Rough figures, taken from calculations and perturbed at random

approximate HSE06 run on monoclinic HfO2 in P21/c, single O interstitial as a nearest neighbour of the S_O substitutional defect (remark: S_O–O_i(+2) has rearranged away from the named sites) finished: pair binding energy (S_O(+2) + O_i(0) → S_O–O_i(+2)) = 3.75 eV
approximate HSE06 run on wurtzite AlN, nearest-neighbour configuration of B on the Al sublattice and a single C atom replacing N (remark: B_Al–C_N(+5) has rearranged away from the named sites; B_Al–C_N(+5) may not be converged; B_Al–C_N(+3) has rearranged away from the named sites) finished: +5/+3 level below the conduction band minimum = 5.26 eV
approximate HSE06 run on hexagonal La2O3, Si replacing a La atom beside F at an O site (remark: some electrons of F_O–Si_La(-5) may be the host's own; F_O–Si_La(-5) may not be converged; the host may rearrange around F_O–Si_La(-5)) finished: binding energy (positive if they attract) (F_O(-1) + Si_La(-1) + 3 e⁻ → F_O–Si_La(-5)) = 2.8 eV
approximate HSE06 run on InGaZnO4 in P2/m, Al on the Ga sublattice with Al occupying one Ga site as its nearest neighbour, an ordered alloy finished: neutral complex dissociation energy = 0.12 eV
approximate HSE06 run on HfZrO4 in Pc, C_O-F_O pair, an ordered alloy (remark: the host may rearrange around C_O–F_O(+5); the host may rearrange around C_O(+4)) finished: energy lowering upon pairing, C_O(+4) + F_O(+1) → C_O–F_O(+5) = -0.38 eV
approximate HSE06 run on zinc-blende GaAs in F-43m, Te on As's site next to Zn on Ga's site finished: equilibrium binding energy at mid-gap = 0.94 eV
approximate HSE06 run on quartz (SiO2) in P3221, nearest-neighbour pair of N substituting for O and the V_O defect (remark: N_O–v_O(+1) has rearranged away from the named sites; N_O–v_O(0) has rearranged away from the named sites) finished: transition level above valence band (+1/0) = 4.22 eV
approximate HSE06 run on beta-Ga2O3 in C2/m, substitutional F on the O site as a nearest neighbour of F substituting for O finished: binding energy of the pair in charge state +2 = -0.47 eV
approximate HSE06 run on silicon, first-neighbour pair formed by a single Zn atom replacing Si and the S_Si substitutional defect finished: transition level above valence band (+1/0) = -0.58 eV
approximate HSE06 run on monoclinic ZrO2, Ta-on-Zr substitution adjacent to Al substituting for Zr (remark: the host may rearrange around Al_Zr–Ta_Zr(+2)) finished: thermodynamic +2/+1 level above the valence band = 0.13 eV
approximate HSE06 run on ZrSiO4 in I41/amd, nearest-neighbour pair of a vacant Si site and the V_O defect (remark: v_O–v_Si can rearrange into a lower defect; v_Si(0) can rearrange into a lower defect; the host may rearrange around v_Si(0); v_Si can rearrange into a lower defect) finished: E_B (neutral) = 6.14 eV
approximate HSE06 run on bixbyite In2O3, nearest-neighbor pair of Zn at an In site and a N_O substitution finished: pair binding energy at total charge -1 = 0.27 eV
approximate HSE06 run on wurtzite GaN in P63mc, Sn_Ga-N_i complex finished: transition level for +1/0 relative to the VBM = 1.76 eV
approximate r2SCAN run on Nb in Im-3m, molybdenum hopping via vacancies, bcc, on Nb's site, paired with a vacancy of Nb finished: long-range migration barrier (in all three dimensions) = 1.69 eV
approximate HSE06 run on wurtzite BeO, nearest-neighbor pair of interstitial H and F replacing an O atom finished: binding energy (attraction positive) for F_O(+1) + H_i(+1) → F_O–H_i(+2) = -1.12 eV
approximate HSE06 run on fluorite CaF2, La_Ca-La_Ca pair (remark: the host may rearrange around La_Ca–La_Ca(-2); the host may rearrange around La_Ca(-1)) finished: binding energy associated with La_Ca(-1) + La_Ca(-1) → La_Ca–La_Ca(-2) = 0.66 eV
approximate HSE06 run on zinc-blende InP, complex of O in place of one P atom and a Sn_In substitution finished: binding energy with the Fermi level at the valence band's top = -0.02 eV
approximate HSE06 run on rutile TiO2, +5 state of Sb atom at an interstitial site (remark: r2SCAN's barrier changed by -0.58 eV from the smaller supercell to the larger, so it may not be converged in the cell's size) finished: migration barrier (within the (0 0 1) plane) = 1.29 eV
approximate HSE06 run on α-Al2O3, Ca_Al-Si_Al complex finished: fixed-charge binding energy for Ca_Al(0) + Si_Al(+1) → Ca_Al–Si_Al(+1) = -0.09 eV
approximate HSE06 run on bulk 2H-WS2, empty S lattice site in the first coordination shell of Ta substituting for W finished: binding energy when E_F lies at the valence band's top = 0.03 eV
approximate r2SCAN run on TiSi2, Ag_Ti-V_Ti pair, C54 finished: migration barrier (along [0 1 1]) = 4.25 eV
approximate HSE06 run on cubic Y2O3 in Ia-3, first-neighbour pair formed by substitutional Ge on the Y site and a vacancy on the O sublattice finished: transition level above valence band (-1/-2) = 4.3 eV
approximate HSE06 run on tetragonal SrTiO3, Pt on interstitial sites in charge state +2 finished: hopping barrier for long-range diffusion (in all three dimensions) = 3.28 eV
approximate HSE06 run on hexagonal BN, complex of Al on the B site and substitutional Be on the B sublattice (remark: some electrons of Al_B(-2) may be the host's own) finished: binding energy (positive if they attract) (Fermi level at the conduction band's bottom) = -0.9 eV
approximate HSE06 run on zinc-blende ZnSe, nearest-neighbor pair of Cl in place of one Se atom and Cl in place of one Se atom finished: binding energy (positive if they attract) (Fermi level at mid-gap) = -0.63 eV
approximate r2SCAN run on Ru, Al_Ru + V_Ru complex, hcp finished: migration enthalpy (in all three dimensions) = 2.02 eV
approximate HSE06 run on HfSiO4 in I41/amd, 1NN complex of the V_Si defect with the Ti-on-Hf substitution (remark: Ti_Hf–v_Si(-4) may not be converged; Ti_Hf–v_Si can rearrange into a lower defect) finished: -3/-4 thermodynamic level (from VBM) = 3.07 eV
approximate HSE06 run on diamond, Be_C-Be_C complex finished: +1/0 thermodynamic level below the CBM = 5.25 eV
approximate HSE06 run on 3C-SiC, P substituting for Si beside B in place of one Si atom (remark: at or just beyond a band edge in HSE06) finished: ε(+1/0) − E_V = -0.1 eV
approximate HSE06 run on β-Si3N4 in P63/m, interstitial O atom and C substituting for N side by side finished: E_C − ε(+2/+1) = 5.2 eV
approximate r2SCAN run on ZnTe in F-43m, Ti on Zn moving with a neighbouring V_Zn [0], zinc-blende finished: rate-limiting migration barrier (in all three dimensions) = 1.02 eV
approximate HSE06 run on 2H-MoS2 in P63/mmc, nearest-neighbor pair of a Mo vacancy and F in place of one S atom finished: energy gain upon F_S(0) + v_Mo(-1) → F_S–v_Mo(-1) = 2.91 eV